Wherever a method is named below, the value is a machine-learned estimate of what it would give, not a calculation or measurement. Some random noise has been added.

The ML-HSE06 data give the capture energy (drop in energy on adding one neutral interstitial to the neutral cluster) for Li at an interstitial site attached to a dopant-vacancy complex of composition CV in germanium as 2.6 eV.
The ML-r2SCAN+rVV10 value of the relaxed separation energy per unit area for CuPd(110) deposited over 5.4 atoms of C per square nanometre on WO3(010) (monoclinic tungsten trioxide structure) (remark: this method failed a lab check: a work of adhesion's change between two substrates) is 0.86 J/m².
When an interstitial Pt atom immediately neighbouring Cu at a site normally held by Ga in In0.5Ga0.5As, with In and Ga in alternate (001) planes (the real alloy is mostly random) (remark: all defects neutral) is treated with ML-HSE06, the pair binding energy is 1.1 eV.
For the interface segregation energy of an extra Ta atom between lattice sites sitting between the WGe2 film and the Si(111) surface (remark: an idealized interface), ML-r2SCAN yields about -2.3 eV.
If ML-r2SCAN+rVV10 is used for Ag(001)/TeO2(101) (paratellurite structure) with H at an areal density of 4.6 nm^-2 between film and substrate (remark: this method failed a lab check: a work of adhesion's change between two substrates), the resulting film-substrate work of separation (including relaxation, with the impurity remaining on the surface where it is more stable) is 0.7 J/m².
Density functional theory with ML-r2SCAN puts the work of separation (relaxed separated slabs minus the joined interface, per unit area, with the impurity on its preferred side) for a film of K(110) on Si-ended La2SiO5(010) (X1 oxyorthosilicate structure) with a sheet density of 1.1e15 Cl atoms per cm² at the interface (remark: not checked against measurements) at about 0.5 J/m².
Evaluating the defect-defect binding energy for α-Al2O3 with one H atom in place of a host O atom sitting right next to the Ta interstitial (remark: all defects neutral) with ML-HSE06 gives 2.86 eV.
Checked the ML-r2SCAN work of separation for the interface between Sn(100) and VN(001) (rock salt structure) containing a sheet density of 1.2e15 S atoms per cm² (remark: not checked against measurements) and got 0.7 J/m2.
The table lists the ML-HSE06 incremental binding energy (separate cluster and interstitial minus the combined complex, all neutral) for Mo at an interstitial site added to a vacancy with two Sn on neighbouring lattice sites in silicon as about 2.4 eV.
For interstitial Zn in the interfacial region of Er5Si3/Si(001) (remark: an idealized interface), ML-r2SCAN gives the best-site segregation energy (interface minus semiconductor interior) as -2.3 eV.
The ML-r2SCAN prediction for the segregation energy (dopant energy at the best interface site minus that inside the semiconductor) of the Nb_i defect where HfSi (FeB type) meets SiGe(110) (remark: an idealized interface) is about -2.4 eV.
For the dopant segregation energy (best interface site relative to the semiconductor interior, negative if the interface is preferred) of an interface between TiAl2 (relaxed from COD 1528043) and Si(111) containing the As-on-Si substitution (remark: an idealized interface), ML-r2SCAN yields -0.8 eV.
Modelling Bi(0001) deposited over 3.2 Cl atoms per square nanometre on V-ended aluminium diboride-type VB2(0001) (remark: this method has passed no lab check, and failed one on pairs that react) with ML-r2SCAN+rVV10, one finds that the work of separation after relaxation is about 0.8 J/m2.
With the ML-HSE06 functional, the pair binding energy for the first-neighbour pair formed by Te substituting for Se and a single vanadium adatom in monolayer MoSe2 (remark: all defects neutral) works out to -0.12 eV.
Result for a single N interstitial and one O atom in an interstitial position side by side in C (Fd-3m), ML-HSE06 level, binding energy (separated minus paired, all defects neutral): 4.7 eV.
The predicted segregation energy (best interface site versus semiconductor bulk, negative values favour pile-up) for the Tl (hcp)/Si(001) heterointerface hosting a single Te atom replacing Si (remark: an idealized interface), using ML-r2SCAN, is about -2.4 eV.
In the ML-r2SCAN+rVV10 description of the Mo(110)/Ti-ended tetragonal perovskite-type PbTiO3(100) interface after the addition of 0.89 ML of H (remark: this method failed a lab check: a work of adhesion's change between two substrates), the separation energy per unit area (after relaxation, impurity kept on the side that minimizes the energy) is 0.6 J/m2.
According to ML-r2SCAN+rVV10, the relaxed interfacial work of separation for the Pt(001)-on-ZrO2(001) (tetragonal zirconia structure) interface carrying 13.9 atoms/nm² of B (remark: this method failed a lab check: a work of adhesion's change between two substrates) equals about 1.9 J/m².
